crystal; space group; theory; remark; result
WZr; Pm-3m, No. 221; ML-DFT (r2SCAN); -; resistivity at 300 K 19.9 μΩ cm
monolayer WSSe (S side down) supported on IrO2 (110); -; ML-r²SCAN+rVV10 with HSE06 band edges; this method failed a lab check; electron barrier 1.41 eV